Machine-learning estimates for materials that may not exist (not simulated directly)

We ran ML-r2SCAN+U on Cs2VOF5 (I4mm) and found that its predicted band-gap energy is 3.41 eV.

When Mg3Co in contact with amorphous hafnium oxide is calculated with ML-r²SCAN (remark: a learned potential made the glass; this method failed a lab check), the effective workfunction Φ_eff is 3.26 eV.

When O migration by the vacancy mechanism in LaYO3 (Ia-3) (charge: -2, path: the easiest) is calculated with ML-r2SCAN on a learned potential's paths, the migration energy barrier is 0.75 eV.

When an orthorhombic Nb3B4(001) contact on cubic yttrium platinum antimonide (110) is calculated with ML-r2SCAN+rVV10 with HSE06 band edges (remark: this method failed a lab check), the electron injection barrier is 0.70 eV.

When amorphous (SiO2)0.667(ZrO2)0.203(B2O3)0.096(Na2O)0.034 is calculated with ML-r²SCAN (remark: a learned potential made the glass), the low-frequency dielectric constant is 5.85.

When the (0001) surface of NaTaN2 (R-3m) (from the bulk band edges) is calculated with ML-r²SCAN, the ionization energy is 1.72 eV.

We ran ML-r²SCAN on amorphous Al44Mo37Ba19 oxide (remark: a learned potential made the glass) and found that its low-frequency dielectric constant is 9.7.

We ran ML-PBE0 on FeGaO3 (P63cm) and found that its ε_s is 15.1.

When Ni3B on 6H-SiC(000-1) is calculated with ML-r²SCAN, the interface energy per unit area is 1.49 J m⁻².

We ran ML-r²SCAN on MgPt7Sn2 (I4/mmm) and found that its bulk modulus K is 183 GPa.

When amorphous (TeO2)0.684(Bi2O3)0.217(Ga2O3)0.099 is calculated with ML-r2SCAN+rVV10 (remark: a learned potential made the glass), the E-modulus is 44.8 GPa.

We ran ML-r²SCAN on Cu2AgAl3 (P4/mmm) and found that its enthalpy of formation is -0.10 eV/atom.

We ran ML-r2SCAN+U on PbZn2O4 (Imma) and found that its shear modulus G is 52 GPa.

When an Y3InN2(10-11) slab (P63/mmc) is calculated with ML-r2SCAN+rVV10, the surface energy γ is 1.44 J m⁻².

We ran ML-r2SCAN+rVV10 with HSE06 band edges on cubic cesium fluoride (100) grown on cubic calcium oxide (100), fit 2 and found that its valence band discontinuity ΔE_v (positive if higher in CsF) is -2.95 eV.

When La4SrGe2N6 (P4/mbm) is calculated with ML-r²SCAN, the bulk modulus K is 108 GPa.

We ran ML-r²SCAN on Cu2BeSnSe4 (I-4) and found that its clamped-ion permittivity ε_∞ computed with the r2SCAN functional is 10.9.

When a cubic gold(111) contact on rhombohedral boron subphosphide (10-11) is calculated with ML-r2SCAN+rVV10 with HSE06 band edges (remark: this method failed a lab check), the electron injection barrier is 1.73 eV.

We ran ML-r2SCAN+rVV10 on the vanadium diselenide–1L-SnO interface and found that its unrelaxed work of adhesion is 0.24 J m⁻².

We ran an ML model of a learned potential on amorphous Si52Ta48 oxynitride with 40% N and found that its mass per unit volume is 5.28 g cm⁻³.

We ran ML-HSE on Ba5TeS4 (P622) and found that its shear modulus G is 22.2 GPa.

We ran ML-r2SCAN+U on Rb2Ti11Co2O21 (Fmm2) (evaluated at temperature T = 300 K) and found that its k_L (no isotope scattering) is 3.7 W m-1 K-1.

We ran ML-r²SCAN on GaPO4 (I41/amd) and found that its average electron effective mass is 0.42 m_0.

We ran ML-r²SCAN on Pd3Se2 (Cmcm) and found that its electron-phonon resistivity at 300 K is 57 micro-ohm cm.